Surrogate-model predictions

Compound  Symmetry  System  Method  Remark  Result
monoclinic HfO2  P21/c  niobium on the hafnium site paired with a fluorine atom at an interstitial site  ML-estimated HSE06  -  charge-conserving binding energy for Nb_Hf(+1) + F_i(-1) → Nb_Hf–F_i(0) 0.35 eV
silicon  -  palladium at a silicon site paired with an extra, interstitial oxygen atom  surrogate HSE06  -  reaction energy gain for Pd_Si(+1) + O_i(0) → Pd_Si–O_i(+1) 0.36 eV
α-quartz GeO2  P3121  P on Ge's site next to interstitial Li  ML-estimated HSE06  -  binding energy, neutral complex from neutral partners 2.53 eV
alpha-quartz SiO2  P3221  C atom occupying a Si site paired with Cu on the Si site  ML-estimated HSE06  -  binding energy (positive if they attract) (C_Si(+1) + Cu_Si(0) → C_Si–Cu_Si(+1)) 1.38 eV
θ-Al2O3  -  one Co atom in an interstitial position and Ge occupying one Al site side by side  ML-predicted HSE06  shallow levels aren't counted  location of ε(+3/+2) above the valence band edge 1.72 eV
GaN  P63mc  W_Ga–V_Ga pair with charge -2, wurtzite  ML-predicted r2SCAN  -  migration enthalpy 2.74 eV
wurtzite AlN  -  interstitial Mn atom with charge +2  estimated HSE06  -  migration enthalpy 1.97 eV
zinc-blende GaAs  -  Ca on Ga's site next to Mg on Ga's site  ML-estimated HSE06  shallow levels aren't counted  0/-1 level relative to the VBM 0.07 eV